Compound  Symmetry  Method  B0 [GPa]
monoclinic PbZr2TiS8  P2, #3  ML-r²SCAN  32.3